Estimates from a network trained on simulations for possibly hypothetical materials

According to ML-r²SCAN, a (102)-oriented As2 Cd1 Si1 surface (space group I-42d) has a surface energy σ of 0.65 J m⁻².

According to ML-r²SCAN+rVV10, Ca1 Cs6 Te13 Y6 (space group P-1) (at 300 K) has an isotopically pure lattice thermal conductivity of 1.14 W/m-K.

According to ML-HSE, amorphous Si25.8La6.6Y2.4O65.2 (remark: a learned potential made the glass) has a predicted electronic gap counting tail states of 5.85 eV.

According to ML-r²SCAN, C1 Hg1 Nb1 Zr1 (space group P63mc) has a K0 of 150 GPa.